Machine-learning estimates, not calculations

estimated HSE06 predicts that Ta migration by the interstitial mechanism in GaAs (space group F-43m) (zinc-blende, charge +2) has a migration barrier of 1.96 eV.

ML-predicted HSE06 gives diffusion of interstitial Mn in Al2O3 (space group C2/m, #12) (θ-phase, charge state +1) a migration barrier of 0.37 eV.

ML-predicted HSE06 predicts that diffusion of interstitial H in Ga2O3 (space group C2/m, #12) (β-phase, charge state -1) has a migration barrier of 1 eV.

ML-r2SCAN predicts that diffusion of interstitial Ni in Al5Y3O12 (space group Ia-3d, #230) (garnet, charge state +1) has a migration barrier of 0.51 eV.

surrogate r2SCAN gives diffusion of interstitial F in TiSrO3 (space group I4/mcm, #140) (tetragonal, charge state -1) a migration barrier of 1.01 eV.

ML-estimated HSE06 gives Mg migration by the interstitial mechanism in ZrO2 (space group P42/nmc) (tetragonal, charge +2) a migration barrier of 2.16 eV.

ML-HSE06 gives diffusion of interstitial B in AlN (space group P63mc, #186) (wurtzite, charge state +1) a migration barrier of 1.2 eV.

ML-estimated HSE06 gives diffusion of interstitial Co in HfSiO4 (space group I41/amd, #141) (zircon-type, charge state +2) a migration barrier of 0.52 eV.

ML-predicted HSE06 gives diffusion of interstitial As in YOF (space group R-3m, #166) (rhombohedral, charge state -1) a migration barrier of 1.13 eV.

surrogate r2SCAN gives Lu migration by the interstitial mechanism in SnO (space group P4/nmm) (tetragonal, charge +3) a migration barrier of 1.12 eV.